Machine-learning estimates, not calculations

Within ML-HSE06, Be on B moving with a neighbouring V_B in charge state -4 in BN in F-43m (zinc-blende) is found to have a diffusion barrier of 2.95 eV.
W interstitial [+2] in ZnTe in F-43m (zinc-blende) was studied in ML-r2SCAN, where its migration enthalpy equals 1.13 eV.
Br_int with charge -1 in zinc-blende GaP was studied in surrogate HSE06, where its activation energy for migration equals 1.06 eV.
Within ML-predicted r2SCAN, Zn hopping via vacancies in ZrO2 in P21/c (monoclinic, on Zr's site, paired with a vacancy of Zr, charge -6) is found to have a kinetic barrier to long-range diffusion of 2.11 eV.
Within ML-predicted r2SCAN, the 0 state of the interstitial C atom in Si3N4 in P63/m (β-phase) is found to have a migration energy of 1.23 eV.
The +2 state of Ti in interstitial configuration in ZnSe in F-43m (zinc-blende) was studied in estimated HSE06, where its hopping barrier for long-range diffusion equals 1.28 eV.
Within estimated r2SCAN, Si substituting Co and migrating via a Co vacancy in Co (hcp) is found to have a long-range migration barrier of 0.8 eV.
Mo(i), q = +1 in wurtzite GaN was studied in ML-predicted HSE06, where its migration enthalpy equals 1.54 eV.